Surrogate-model predictions

Calculations on the O_i defect in the first coordination shell of the In-on-Hf substitution in polar orthorhombic HfO2 with ML-predicted HSE06 (remark: shallow levels aren't counted) yield a location of ε(+1/-1) above the valence band edge of 1.21 eV.